# Neural-network predictions for real and hypothetical materials

1. orthorhombic SrAuTeF in Cmme, calculated at 300 K: ML-r2SCAN meta-GGA isotopically pure lattice thermal conductivity 1.1 W/(m K)
2. monoclinic RbY5In3Ga9Te26 in P21/c: ML-r2SCAN meta-GGA mean lattice thermal conductivity with one isotope of each element at 300 K by the Boltzmann equation in r2SCAN 0.4 W/(m K)
3. orthorhombic Na3CrO4 in Pmn21, calculated at 300 K: ML-r2SCAN+U isotopically pure lattice thermal conductivity 3.1 W/(m K)
4. ZnMnTe2 in I-42d, temperature: 300: ML-r2SCAN meta-GGA mean lattice thermal conductivity with one isotope of each element at 300 K by the Boltzmann equation in r2SCAN 11 W/(m K)
5. orthorhombic SrNbSn2O2F12 in Cmmm, calculated at 300 K: ML-r2SCAN meta-GGA isotopically pure lattice thermal conductivity 1.3 W/(m K)
6. NbVO5 in C2, at 300 K: ML-r2SCAN+U isotopically pure lattice thermal conductivity 3 W/(m K)
7. tetragonal KAlTe2 in I4/mcm, calculated at 300 K: ML-r2SCAN+rVV10 isotopically pure lattice thermal conductivity 2.3 W/(m K)
8. orthorhombic RbGe3As3 in Pnma, calculated at 300 K: ML-r2SCAN meta-GGA isotopically pure lattice thermal conductivity 2.2 W/(m K)
9. Dy4MnGe4Rh2O18 in P2, at 300 K: ML-r2SCAN+U isotopically pure lattice thermal conductivity 4 W/(m K)
10. monoclinic NiSi2O5 in C2/c, calculated at 300 K: ML-r2SCAN+U isotopically pure lattice thermal conductivity 8 W/(m K)
11. triclinic Sc2HfGe4Se9 in P-1, calculated at 300 K: ML-r2SCAN+rVV10 isotopically pure lattice thermal conductivity 1.7 W/(m K)
12. orthorhombic SrVTeO6 in Cmcm, calculated at 300 K: ML-r2SCAN meta-GGA isotopically pure lattice thermal conductivity 4 W/(m K)
13. CuCrF6 in P-1, at 300 K: ML-r2SCAN+U isotopically pure lattice thermal conductivity 7 W/(m K)
14. monoclinic Na5TlO6 in C2/m, calculated at 300 K: ML-r2SCAN meta-GGA isotopically pure lattice thermal conductivity 2.9 W/(m K)
15. orthorhombic Ca2OSe in Pmmn: ML-r2SCAN meta-GGA mean lattice thermal conductivity with one isotope of each element at 300 K by the Boltzmann equation in r2SCAN 6 W/(m K)
16. rhombohedral InGa4As4P in R3m, calculated at 300 K: ML-r2SCAN+rVV10 isotopically pure lattice thermal conductivity 25 W/(m K)
17. LaTi2Co3Pb2O12 in P1, at 300 K: ML-r2SCAN+U isotopically pure lattice thermal conductivity 2.0 W/(m K)
18. orthorhombic Mg56SnSi7N48 in F222, calculated at 300 K: ML-r2SCAN meta-GGA isotopically pure lattice thermal conductivity 9 W/(m K)
19. orthorhombic Li2Nd2Ta8Ge3N20 in Imm2, calculated at 300 K: ML-r2SCAN meta-GGA isotopically pure lattice thermal conductivity 5 W/(m K)
20. Ba3Ca21As8N8 in C2/m, at 300 K: ML-r2SCAN meta-GGA isotopically pure lattice thermal conductivity 1.3 W/(m K)
21. tetragonal MoHfPd2Sb2 in I-42d, temperature: 300: ML-r2SCAN meta-GGA mean lattice thermal conductivity with one isotope of each element at 300 K by the Boltzmann equation in r2SCAN 8 W/(m K)
22. orthorhombic Mg2Al2Cd5Te10 in P21212: ML-r2SCAN meta-GGA mean lattice thermal conductivity with one isotope of each element at 300 K by the Boltzmann equation in r2SCAN 2.5 W/(m K)
23. BaBe(AsO4)F in Cc, at 300 K: ML-r2SCAN meta-GGA isotopically pure lattice thermal conductivity 2.1 W/(m K)
24. tetragonal LiAlSe2 in I-42d, calculated at 300 K: ML-r2SCAN meta-GGA isotopically pure lattice thermal conductivity 13 W/(m K)